Estimates for ideal, clean interfaces

Fm-3m Pd(110) on Pnma Sb2S3(100) was studied in ML-estimated r²SCAN+rVV10 (remark: this method failed a lab check: work of separation), where its W$_{sep}$ equals 2.16 J m⁻².

Within ML-estimated r²SCAN+rVV10, Ti$_{3}$AlN (100)/Ni$_{3}$Sn$_{4}$ (001) is found to have a W$_{sep}$ of 3.09 J m⁻².

SrSn (010)/Ni$_{3}$Sn$_{4}$ (20-1) was studied in ML-estimated r²SCAN+rVV10, where its W$_{sep}$ equals 1.2 J m⁻².

NbBO$_{4}$ (100)/LiO (0001) was studied in ML-estimated r²SCAN+rVV10, where its W$_{sep}$ equals 1 J m⁻².